Machine-learning estimates, not calculations

P63/mcm Nb5N6(0001) on R-3 NiTiO3(0001) / ML-predicted r²SCAN+rVV10 (remark: this method failed a lab check: work of separation) / work of separation 4.09 J/m²
hexagonal Hf(101̄0)/orthorhombic Ag₃PSe₄(010) stack / ML-predicted r²SCAN+rVV10 (remark: this method failed a lab check: work of separation) / work of separation 2.88 J/m²
hexagonal ZnS(101̄0)/orthorhombic K₂Se₃(110) stack / ML-predicted r²SCAN+rVV10 / work of separation 0.4 J/m²
cubic CoAl(110)/cubic ZrRh₃(100) stack / ML-predicted r²SCAN+rVV10 / work of separation 4.5 J/m²
fcc Cu(111)/orthorhombic AlGaN₂(110) [wurtzite (10-10)] stack / ML-predicted r²SCAN+rVV10 (remark: this method failed a lab check: work of separation) / work of separation 2 J/m²
fcc Cu(111)/fcc Al(110) stack / ML-predicted r²SCAN+rVV10 / work of separation 2.67 J/m²
tetragonal Ba₂Nb₅O₉(001)/cubic NiAl(111) stack / ML-predicted r²SCAN+rVV10 / work of separation 1.65 J/m²
Im-3m Li(110) on Pm-3m TbZn(110) / ML-predicted r²SCAN+rVV10 / work of separation 1.57 J/m²
perovskite GdScO₃(001)/cubic ZnAl₂O₄(110) stack / ML-predicted r²SCAN+rVV10 / work of separation 3.04 J/m²
tetragonal Pd₄Se(100)/cubic LaPt₂(110) stack / ML-predicted r²SCAN+rVV10 / work of separation 3.25 J/m²
hexagonal Co(101̄0)/tetragonal LaOCl(001) stack / ML-predicted r²SCAN+rVV10 (remark: this method failed a lab check: work of separation) / work of separation 0.61 J/m²
orthorhombic Cs₂S₃(010)/orthorhombic SrCaSi(001) stack / ML-predicted r²SCAN+rVV10 / work of separation 0.79 J/m²
Im-3m Mo(110) on Cmcm Zr3AlN(021) / ML-predicted r²SCAN+rVV10 / work of separation 4.31 J/m²
tetragonal Pd₄Se(110)/cubic ScS(100) stack / ML-predicted r²SCAN+rVV10 / work of separation 2.69 J/m²
I4/mcm Co2B(110) on P42/ncm AuBr(001) / ML-predicted r²SCAN+rVV10 (remark: this method failed a lab check: work of separation) / work of separation 0.98 J/m²
WC-type ZrTe(101̄0)/B2 TbMg(100) stack / ML-predicted r²SCAN+rVV10 / work of separation 2.11 J/m²